Estimates, from a fitted model

Columns: ML-estimated elastic stiffness constant C12 [GPa]; ML-estimated Debye temperature [kelvin]; ML-estimated formation enthalpy per atom [eV/atom]
HfN₁.₁₇₆Si₀.₀₂₄ = 130 450 -1.86
In2Ti2O7 [Fd-3m] = 140 529 -2.65
Ti₀.₂₆V₀.₇₄ intermetallic = 110 344 -0.03
BiCl6Cs2Li [Fm-3m] = 12 171 -1.77
Mo₃Sb₄.₇Te₂.₃ = 70 279 -0.19
calcium zirconium nitride Ca₆Zr₁₀N₇ = 65 409 -1.22
KTa intermetallic = 17 130 0.30
GdCrGe2B6 = 80 556 -0.41
In₀.₇Pb₀.₃ intermetallic = 36 110 -0.03
cobalt iron sulfide CoFe₂S₄ = 53 371 -0.56
Bi₂O₇Sn₂ = 110 406 -1.66
Sr₀.₀₂Ca₀.₉₈ intermetallic = 16 231 -0.04
cesium zinc hydride CsZnH₃ = 9 189 -0.25
CrIrRh intermetallic [Fm3̄m] = 170 450 -0.15
rubidium silver bismuth chloride Rb₂AgBiCl₆ = 21 164 -1.48
manganese silicide MnSi₂ = 71 729 -0.28